Estimated by a model fitted to DFT

| formula | theory | remark | interfacial work of separation [J/m²] |
|---|---|---|---|
| Ba3In2O6(001) grown on CaAgAs(10-10) | ML-estimated r2SCAN+rVV10 | - | 1.19 |
| R32 Ni3Se2(10-11) on P4/nmm InBi(001) | ML-estimated r2SCAN+rVV10 | - | 0.57 |
| Cu3Al(021) grown on Ca3VN3(010) | ML-estimated r2SCAN+rVV10 | this method failed a lab check: work of separation | 1.44 |
| Mo5Si3(101) grown on ScRh3(111) | ML-estimated r2SCAN+rVV10 | - | 4.58 |
| TiSe2(0001) grown on Ti3O(10-10) | ML-estimated r2SCAN+rVV10 | - | 2.17 |
| hexagonal La(0001) grown on YB6(111) | ML-estimated r2SCAN+rVV10 | - | 2.13 |
| RbH(100) grown on FeGa3(001) | ML-estimated r2SCAN+rVV10 | - | 1.07 |
| V2AlC(0001) grown on K3OI(110) | ML-estimated r2SCAN+rVV10 | this method failed a lab check: work of separation | 0.51 |